# Properties predicted by machine learning for materials that may not exist (not first-principles results)

Q: What does ML-HSE06 give for C18H12F4MnN2O6 (P-1)?
A: The estimated band gap is 2.93 eV.